Within ML-r2SCAN+rVV10, Re3Ga2Bi4 [Fdd2] is found to have a lead of parallel spins over the best other order of 1 meV per magnetic atom.
Within ML-r2SCAN with HSE06 band edges, a native F interstitial (F_i) in Ca6As3Ru4O6F9 [Fd-3m] (remark: further charges may be stable) is found to have a transition level below conduction band (0/-1) of 1.2 eV.